# Output of a DFT surrogate for materials that may not exist

HfTeSe [P63mc]
functional: ML-r²SCAN+rVV10
cohesive energy per atom with spin-orbit coupling (SOC): 4.95 eV atom⁻¹

tetragonal Nd₄B₄Ir₅Ru₅W₂ [P-4]
functional: ML-r2SCAN
first (lowest) plasmon energy: 15.1 eV

monoclinic TiZrCaO₅ [C2/c]
functional: ML-r2SCAN
CB1–CB2 separation: 0.12 eV

tetragonal V₁₀GeRu₄Rh₃ [P4₂/mmc]
functional: ML-r2SCAN
F_vib including zero-point energy at 1000 K: -336 meV atom⁻¹

hexagonal La₂O₂CN₂ [P6₃/mmc]
functional: ML-r²SCAN+U
predicted minimum direct band gap: 4.15 eV

orthorhombic Zn₂AlTa₄P₆N [Amm2]
functional: ML-r2SCAN
633 nm reflectance: 44.5 %

tetragonal Sn₂Cu₂Pd₂ZrHf [P-4m2]
functional: ML-r2SCAN
maximum plasma frequency: 3.89 eV

hexagonal SrP₂O₇B₂ [P6₃/m]
functional: ML-r²SCAN+rVV10
magnetic moment: 0.000 μB/atom

orthorhombic La₂BeO₄ [Pnma]
functional: ML-HSE06
predicted minimum direct band gap: 5.14 eV

orthorhombic HgHf₃N [Amm2], neutral N monovacancy
functional: ML-r2SCAN
total magnetic moment difference (cell with one vacancy minus perfect cell): 0.000 μ_B

triclinic C₁₀H₅ClF₂As₂OS [P-1]
functional: ML-r²SCAN + SOC
conduction-band spin-splitting coefficient α: 0.0000 eV Å

monoclinic RuAg₃F₇ [Cm]
functional: ML-r2SCAN
ΣI_IR: 2698 km/mol